Properties predicted by machine learning for possibly hypothetical materials (not calculations).

Calculations on α-CdP2(100) on hexagonal AlN(11-20) with ML-r2SCAN+rVV10 (remark: this method failed a lab check) yield an interfacial work of separation of 1.02 J/m².
Calculations on CrB-type NiB(010) on tetragonal CdZnTe2(100) [zincblende (110)], lattice match 3 with ML-r2SCAN+rVV10 (remark: this method failed a lab check) yield an interfacial work of separation of 0.85 J/m².
Calculations on hexagonal Co(10-10) on cubic NaCl(100) with ML-r2SCAN+rVV10 (remark: this method failed a lab check) yield an interfacial work of separation of 0.50 J/m².
Calculations on tetragonal AlGaAs2(100) [zincblende (110)] on hexagonal CdSe(10-10) with ML-r2SCAN+rVV10 (remark: this method failed a lab check) yield an interfacial work of separation of 0.60 J/m².
Calculations on Fm-3m K2Te(111) on P4/nmm CaHI(001) with ML-r2SCAN+rVV10 (remark: this method failed a lab check) yield an interfacial work of separation of 0.14 J/m².
Calculations on tetragonal ZrSiSe(001) on rhombohedral MoS2(0001) with ML-r2SCAN+rVV10 (remark: this method failed a lab check) yield an interfacial work of separation of 0.31 J/m².
Calculations on CaFe2O4-type SrIn2O4(001) on cubic CdTe(110) with ML-r2SCAN+rVV10 (remark: this method failed a lab check) yield an interfacial work of separation of 0.62 J/m².
With ML-r2SCAN+rVV10, we obtain for pyrite-type RuSe2(100) on orthorhombic Pd3S(001) (remark: this method failed a lab check) an interfacial work of separation of 1.95 J/m².
Calculations on PbFCl-type LaSF(001) on eulytite-type Bi4Ge3O12(100) with ML-r2SCAN+rVV10 (remark: this method failed a lab check) yield an interfacial work of separation of 0.84 J/m².
With ML-r2SCAN+rVV10, we obtain for Pm-3m ScAl3(100) on P21/c Ca3WO6(001) (remark: this method failed a lab check) an interfacial work of separation of 1.82 J/m².
With ML-r2SCAN+rVV10, we obtain for cubic MgTe2(110) on orthorhombic AlTaO4(010), lattice match 2 (remark: this method failed a lab check) an interfacial work of separation of 0.72 J/m².
With ML-r2SCAN+rVV10, we obtain for C15 YRh2(111) on cubic C(110) (remark: this method failed a lab check) an interfacial work of separation of 4.15 J/m².
With ML-r2SCAN+rVV10, we obtain for P-6m2 WN(0001) on Pm-3m Ti3AlC(100) (remark: this method failed a lab check) an interfacial work of separation of 5.55 J/m².
With ML-r2SCAN+rVV10, we obtain for tetragonal NbPd3(112) on orthorhombic Sc2S3(001) (remark: this method failed a lab check) an interfacial work of separation of 1.63 J/m².
With ML-r2SCAN+rVV10, we obtain for cubic InP(110) on cubic NbO(100) (remark: this method failed a lab check) an interfacial work of separation of 2.38 J/m².
Calculations on Fm-3m TmN(100) on Fm-3m Cs2SnCl6(100) with ML-r2SCAN+rVV10 (remark: this method failed a lab check) yield an interfacial work of separation of 0.18 J/m².